Fm-3m HoTe(100) on Pm-3m LaAlO3(110) / ML-r²SCAN+rVV10 with HSE06 band edges (remark: this method failed a lab check; 4f levels left out) / electron injection barrier 0.33 eV
FePt6Bi (Fm-3m), (111) surface / ML-r2SCAN meta-GGA / surface energy γ 1.16 J m-2
C4H8Cl3SiN (Cmc21) / ML-r²SCAN+rVV10 / predicted band gap 4.59 eV
Cd(10-10)–1L-MoSSe (S side down) interface / ML-r²SCAN+rVV10 with HSE06 band edges (remark: this method failed a lab check) / electron injection barrier 0.27 eV
YSc5N6 (C2/m), (111) surface, from the bulk band edges / ML-r2SCAN meta-GGA / ionization potential 3.44 eV
CdHgTe2 (R3m), neutral Hg vacancy, Hg-rich / ML-r²SCAN+rVV10 / defect formation enthalpy ΔH_f 1.42 eV
bilayer HfZrS6 / ML-r²SCAN+rVV10 (remark: this method failed a lab check) / W_sep 0.325 J m-2
Fe2Se3 (Pmmn), (001) surface / ML-r2SCAN meta-GGA / ionization potential 5.66 eV